Values estimated by a neural network for real and hypothetical materials:

CuSn(GaO3)2 [No. 84] by ML-r²SCAN → me* 8 mₑ
O15H13N3 [No. 2] by ML-r²SCAN+rVV10 → me* 16 mₑ
C12H14CdN4O7S [No. 9] by ML-r²SCAN+rVV10 → me* 10 mₑ
ThUN3 [No. 2] by ML-r²SCAN → me* 3 mₑ
CaAl2Sb2O7 [R32] by ML-r²SCAN → me* 0.9 mₑ
CsKLiH3 [No. 11] by ML-r²SCAN → me* 0.7 mₑ
C12H20Ge2O2 [No. 14] by ML-r²SCAN+rVV10 → me* 3 mₑ
NaSb [P212121] by ML-r²SCAN+rVV10 → me* 0.4 mₑ
calcium peroxide [No. 62] by ML-r²SCAN → me* 1.0 mₑ
KLu(NH2)4 [No. 39] by ML-r²SCAN → me* 0.5 mₑ
KZn4AsP2 [No. 166] by ML-r²SCAN → me* 0.26 mₑ
copper tungstate [No. 14] by ML-r²SCAN → me* 1.7 mₑ
TlMnBi3Te6 [P31c] by ML-r²SCAN → me* 0.4 mₑ
Ba3YAg3Te2SeS3 [No. 131] by ML-r²SCAN+rVV10 → me* 0.4 mₑ
Sr2Mn2CrCuMoO10 [No. 2] by ML-r²SCAN+U → me* 3 mₑ
Ca2Lu8MgZnO16 [P-1] by ML-r²SCAN+U → me* 0.5 mₑ